# Values estimated by a neural network for known or invented materials (not first-principles results)

Pb4AlTe5 in I4/mmm / ML-DFT-r2SCAN / estimated band gap: 0.00 eV
LaPdSn3 in #107, neutral lanthanum vacancy defect (VLa), lanthanum-rich environment / ML-DFT-r2SCAN / formation energy: 3.02 eV
Na2AgPS4(210) in #31 / ML-r2SCAN+rVV10 / ionization potential: 5.09 eV
cubic CuI(100) on a Ca3BiN(100) substrate / ML-r2SCAN+rVV10 with HSE06 band edges / valence offset (film less substrate): -1.59 eV
Ga2AuAl2 in C2/m / ML-DFT-r2SCAN / estimated band gap: 0.00 eV
Li3TaO4 (lithium orthotantalate) in #12 / ML-r2SCAN, quasi-harmonic to first order / mean linear thermal expansion at 300 K by r2SCAN: 21.6 10⁻⁶/K
non-crystalline LaTaOx (La:Ta = 69:31) / ML-DFT-HSE06 (remark: a learned potential made the glass) / estimated gap with tail states: 4.95 eV
Al2Ag2Pd3Se3S7 in #5, selenium vacancy defect (VSe) / ML-DFT-HSE06 (remark: further charges may be stable) / transition level above valence band (0/-1): 0.82 eV